{"compound": "calcium cerium hydride (Ca₂Ce₂H₉)", "space_group": "I4/mmm, tetragonal", "method": "ML-r2SCAN", "G-modulus [GPa]": 38.9}
{"compound": "crystalline Sc₃Ag gate electrode on a-Al₂O₃", "method": "ML-r2SCAN", "remark": "a learned potential made the glass; this method failed a lab check", "effective work function [eV]": 3.42}
{"compound": "amorphous SiO₂/HfO₂ with a dipole layer of Ga oxide", "method": "ML-r2SCAN", "remark": "a learned potential made the glass; this method failed a lab check; the HfO2 is largely crystalline", "ΔVth [V]": 0.134}
{"compound": "nickel rhodium antimonide (NiRhSb₆)", "space_group": "C2/m, monoclinic", "system": "(100) face", "method": "ML-r2SCAN", "work function φ [eV]": 4.67}
{"compound": "Ca₄In₃Zn intermetallic", "space_group": "P4/mmm, tetragonal", "method": "ML-r2SCAN", "G-modulus [GPa]": 23.6}
{"compound": "NdGa₂(101̄1) covered by Pb₂ZrTiO₆(110) [perovskite (100)]", "method": "ML-r²SCAN+rVV10", "remark": "this method failed a lab check", "ideal work of separation [J/m2]": 1.57}
{"compound": "GaP(001)–YNi interface", "method": "ML-r2SCAN", "γ_int [J/m2]": -1.53}
{"compound": "a-Ge₀.₂₉Si₀.₁₂Se₀.₅₉", "method": "ML-r²SCAN+D3", "remark": "a learned potential made the glass", "energy of formation [eV/atom]": -0.24}
{"compound": "RbK₆SbF₁₂", "space_group": "P1̄, triclinic", "method": "ML-r2SCAN", "E_form [eV/atom]": -2.91}
{"compound": "IrO₂(110) on a MoO₃(100) substrate", "method": "ML-r²SCAN+rVV10 with HSE06 band edges", "remark": "this method failed a lab check", "electron barrier height [eV]": 0.39}
{"compound": "NaCsSiS₃", "space_group": "C2/m, monoclinic", "method": "ML-r²SCAN+rVV10", "E_form [eV/atom]": -1.28}
{"compound": "CaSnO₃/Ba₀.₅Sr₀.₅Zr₀.₂₅Ti₀.₇₅O₃ interface grown on AgTaO₃(001)", "method": "an ML model of a dielectric-dependent hybrid with spin–orbit coupling", "remark": "this method failed a lab check", "band offset CBM(Ba₀.₅Sr₀.₅Zr₀.₂₅Ti₀.₇₅O₃) − CBM(CaSnO₃) [eV]": -0.65}